Estimates for ideal, clean interfaces

Compound, Functional, Remark, Work of separation [J/m^2]
Fm-3m Pt(110) on Fm-3m TbAs(100), ML-estimated r2SCAN+rVV10, -, 3.3
ZnSnAs2(100) with a Fe3O4(100) overlayer, ML-estimated r2SCAN+rVV10, this method failed a lab check: work of separation, 1.1
interface between Sc(0001) and Ta2O5(100), ML-estimated r2SCAN+rVV10, this method failed a lab check: a work of adhesion's change between two substrates, 3.2
hexagonal GaN(10-10) with a GaF3(01-12) overlayer, ML-estimated r2SCAN+rVV10, -, 1.1
V6C5(0001) with a Ti2AlN(0001) overlayer, ML-estimated r2SCAN+rVV10, -, 6.9
K2Se(110) with a Bi2GeO5(100) overlayer, ML-estimated r2SCAN+rVV10, -, 0.9
SnO(001) with a PtGe2(110) overlayer, ML-estimated r2SCAN+rVV10, this method failed a lab check: work of separation, 0.4
SrTiO3(100) with a TaSi2(10-10) overlayer, ML-estimated r2SCAN+rVV10, this method failed a lab check: work of separation, 2
Ti5Si3(10-10) with a TiAl3(001) overlayer, ML-estimated r2SCAN+rVV10, -, 3.7
Rb2TeCl6(100) with a rhombohedral GeTe(11-20) overlayer, ML-estimated r2SCAN+rVV10, -, 0.2
TbHg(100) with a SrNb4O6(001) overlayer, ML-estimated r2SCAN+rVV10, -, 2.3
GaP(110) with a K(100) overlayer, ML-estimated r2SCAN+rVV10, this method failed a lab check: work of separation, 0.8
Ni2B(101) with a Ti2InN(0001) overlayer, ML-estimated r2SCAN+rVV10, -, 5.2
I4/mmm Gd2BiO2(001) on F-43m CuBr(110), ML-estimated r2SCAN+rVV10, this method failed a lab check: work of separation, 2
MoB2(01-12) with a Nb2C(201) overlayer, ML-estimated r2SCAN+rVV10, -, 5.6
Ca(110) with a Ti2AlC(0001) overlayer, ML-estimated r2SCAN+rVV10, -, 1.8
OsSi(110) with an AlAs(110) overlayer, ML-estimated r2SCAN+rVV10, -, 2
F-43m GaAs(100) on I4/mcm BaTe2(101), ML-estimated r2SCAN+rVV10, -, 0.9
CaS(100) with a Cu3TaSe4(100) overlayer, ML-estimated r2SCAN+rVV10, -, 0.8
Nb3B4(101) with a TiGe2(111) overlayer, ML-estimated r2SCAN+rVV10, -, 3.1
NbC(100) with an ErAs(100) overlayer, ML-estimated r2SCAN+rVV10, -, 1.2
Ti2C(111) with a Ti8C5(0001) overlayer, ML-estimated r2SCAN+rVV10, -, 6.5
YCo5(10-10) with a MnPt(001) overlayer, ML-estimated r2SCAN+rVV10, -, 4.3
SnO2(101) with a CoAl2O4(111) overlayer, ML-estimated r2SCAN+rVV10, -, 2.1